Predictions of a model fitted to DFT for possibly hypothetical materials:

ZrO$_{2}$ covered by crystalline Zr$_{3}$Mg, with 2 O/nm² at the interface by ML-r²SCAN (remark: a learned potential made the glass; this method failed a lab check) → effective work function 3.5 eV
junction between β-Ga$_{0.5}$Al$_{1.5}$O$_{3}$ and β-Ga$_{1.25}$Al$_{0.75}$O$_{3}$, ($\bar{2}$01) orientation, at the in-plane lattice constant of β-Ga$_{2}$O$_{3}$ by an ML model of a dielectric-dependent hybrid+SOC (remark: this method failed a lab check) → electron barrier from the first layer into the second -0.6 eV
P2$_{1}$/c HfO$_{2}$ (10$\bar{1}$) on an I4$_{1}$/a BaWO$_{4}$ (101) substrate by ML-r2SCAN+rVV10 with HSE06 band edges → valence offset (film less substrate) 1.2 eV
junction between InP$_{0.875}$As$_{0.125}$ and Al$_{0.1875}$In$_{0.8125}$P, (001) orientation, at the in-plane lattice constant of GaAs by ML-HSE06+SOC (remark: this method failed a lab check) → electron barrier from the first layer into the second 0.3 eV
Pnma YScO$_{3}$ (001) with a Fm$\bar{3}$m HgF$_{2}$ (110) overlayer by ML-r2SCAN+rVV10 (remark: this method failed a lab check) → work of separation 2.2 J/m²
TmMo2SbO9 [C2/c] by ML-r²SCAN → bulk modulus 51 GPa
SiO$_{2}$ covered by GaZr by ML-r²SCAN (remark: a learned potential made the glass; this method failed a lab check) → effective work function 4.0 eV
La$_{2}$NBr$_{3}$ [Ibam, #72] by ML-r²SCAN → hole mass 2.4 m_e
AgCaGaTe$_{3}$(110) slab [I$\bar{4}$2d, #122] by ML-r²SCAN → ionization potential 5.5 eV
Mg$_{5}$CrSe$_{3}$S$_{3}$(20$\bar{1}$) slab [C2/m, #12] by ML-r²SCAN → ionization potential 4.0 eV
Ba2ScGe2N2 [P21/m] by ML-r²SCAN → resistivity at 300 K 45 μΩ cm
Na$_{2}$PbS$_{2}$ [C2/c, #15] by ML-DD-r2SCANH with spin-orbit coupling → predicted band gap 2.7 eV